Neural-network predictions for known or invented materials (not simulated directly).

Q: What does ML-r2SCAN give for amorphous YSrTiOx (Y:Sr:Ti = 42:35:23) (remark: a learned potential made the glass)?
A: The formation energy is -3.31 eV/atom.

Q: What does ML-r²SCAN+D3 give for amorphous Ga–Al–Te–Se (58 at.% Ga, 5 at.% Al, 16 at.% Te and 21 at.% Se) (remark: a learned potential made the glass)?
A: The formation energy is -0.37 eV/atom.